Every entry in this file is a machine-learned estimate of what the listed functional would return, not a calculated or measured result. Some random noise has been added.

The table lists the estimated r2SCAN+rVV10 work of adhesion (energy per area to part the interface into relaxed surfaces, leaving the impurity where the energy is lower) for Zr-ended CaZrO3(010) (orthorhombic perovskite structure) covered first with a sheet density of 1.2e15 Mn atoms per cm² and then with Nb(110) (remark: this method failed a lab check: a work of adhesion's change between two substrates) as 2.1 J/m².
Note that the estimated HSE06 binding energy (neutral pair relative to its separate neutral parts, positive if bound) for the nearest-neighbour configuration of one Cu atom in place of a host C atom and the Zn interstitial in C (Fd-3m) is 5.2 eV.
This section concerns As substituting for Si and the Br-on-Ge substitution side by side in SiGe (F-43m), whose defect binding energy (pair and separate parts all uncharged, positive means bound) in estimated HSE06 is 1.25 eV.
Estimated r2SCAN+rVV10 relaxed separation work for Ta(110) bonded to baddeleyite-type HfO2(-111) with 0.91 ML of B in between (remark: this method failed a lab check: a work of adhesion's change between two substrates): 0.9 J/m2.
In this work, the interfacial dopant segregation energy for Co at an interstitial site located at the Si(110)/ZrMo2 boundary (remark: an idealized interface) at the estimated r2SCAN level is about -3.76 eV.
Our estimated HSE06 estimate of the defect-defect binding energy for a single Ca atom replacing Si immediately neighbouring one Au atom in place of a host Si atom in SiGe, ordered as zinc blende (the real alloy is random) (remark: all defects neutral) is 0.7 eV.
We report the estimated HSE06 binding energy (energy released when two neutral defects form a neutral pair) for Br at a site normally held by O next to the V_O defect in HfSiO4 as about 1.60 eV.
When W(110) bonded to HfC(001) (rock salt structure) with O at a dose of 1.4e15 cm^-2 in between (remark: not checked against measurements) is treated with estimated r2SCAN, the work of adhesion (energy per area to part the interface into relaxed surfaces, leaving the impurity where the energy is lower) is 0.26 J/m².
The estimated r2SCAN+rVV10 prediction for the interfacial work of separation of the Os(0001)/W-ended WC(0001) (tungsten carbide structure) junction incorporating 10.3 Cl atoms per square nanometre (remark: this method has passed no lab check, and failed one on pairs that react) is 0.34 J/m2.
For the segregation energy of the Co interstitial at the Si(110) face beneath a layer of ScIr (remark: an idealized interface), estimated r2SCAN yields -1.42 eV.
The relaxed work of adhesion for Au(111) on NiGe(011) (MnP structure) with a sheet density of 4.7e14 B atoms per cm² between them (remark: this method has passed no lab check, and failed one on pairs that react), according to estimated r2SCAN+rVV10, is about 2.0 J/m2.
With the estimated HSE06 functional, the pairwise binding energy for an interstitial Pt atom with Sc at an interstitial site as its nearest neighbour in ZnTe (F-43m) (remark: all defects neutral) works out to 1.8 eV.
